Surrogate-model predictions

orthorhombic NiSi, S(Ni) diffusing via V(Ni) by surrogate r2SCAN → migration barrier 2.11 eV